| crystal | method | Gibbs free energy of grain boundary segregation [eV] |
|---|---|---|
| solid solution of oxygen in ruthenium at a temperature of 900 K | ML-r2SCAN | -1.40 |
| solid solution of vanadium in cobalt at a temperature of 550 K | ML-r2SCAN | -0.18 |
| Cd in Mo at 800 K | ML-r2SCAN | -0.98 |
| La in Ni at 850 K | ML-r2SCAN | -2.19 |
| solid solution of hydrogen in copper at a temperature of 700 K | ML-r2SCAN | -0.20 |
| solid solution of indium in rhodium at a temperature of 550 K | ML-r2SCAN | -0.54 |
| solid solution of zinc in platinum at a temperature of 400 K | ML-r2SCAN | -0.01 |
| Li in Pt at 750 K | ML-r2SCAN | 0.03 |
| solid solution of boron in rhodium at a temperature of 900 K | ML-r2SCAN | -1.12 |
| solid solution of strontium in palladium at a temperature of 500 K | ML-r2SCAN | -1.11 |
| solid solution of technetium in copper at a temperature of 850 K | ML-r2SCAN | -0.29 |
| solid solution of sodium in aluminum at a temperature of 850 K | ML-r2SCAN | -0.76 |
| solid solution of calcium in copper at a temperature of 800 K | ML-r2SCAN | -1.33 |
| solid solution of lead in platinum at a temperature of 700 K | ML-r2SCAN | -0.56 |
| solid solution of scandium in palladium at a temperature of 600 K | ML-r2SCAN | -0.07 |
| solid solution of scandium in molybdenum at a temperature of 600 K | ML-r2SCAN | -0.52 |